Compound; Symmetry; Method; T_Debye [K]
La2Mg16Sn intermetallic; R3m, rhombohedral; ML-DFT-r2SCAN; 384
Sc8Sr intermetallic; I4/mmm, tetragonal; ML-DFT-r2SCAN; 297
Sr2Sc5Ni6Pd intermetallic; P4/mmm, tetragonal; ML-DFT-r2SCAN; 293
Cd2HgGeTe4; P-1, triclinic; ML-r²SCAN+rVV10; 139
tantalum telluride (TaTe5); P21/m, monoclinic; ML-r²SCAN+rVV10; 145
TiAuZn2; P4/mmm; ML-DFT-r2SCAN; 301
Sc5PuN4; I4/m; ML-DFT-r2SCAN; 542
Sr4MgZnSi5Au; Pmm2, orthorhombic; ML-DFT-r2SCAN; 338
Th7Ir3 intermetallic; P63mc, hexagonal; ML-DFT-r2SCAN; 157
barium copper silver arsenide (BaCuAgAs2); I-4m2, tetragonal; ML-DFT-r2SCAN; 219
Sc8CoGa2 intermetallic; C2/m, monoclinic; ML-DFT-r2SCAN; 352
Al2InMoPd4 intermetallic; P213, cubic; ML-DFT-r2SCAN; 309
ZrCu2GeC; Cmcm, orthorhombic; ML-DFT-r2SCAN; 436
CrGe2F6; P-1, triclinic; ML-r²SCAN+U+rVV10; 231
HfCu2B; Fm-3m; ML-DFT-r2SCAN; 365
CuGaSn intermetallic; Pnma, orthorhombic; ML-DFT-r2SCAN; 239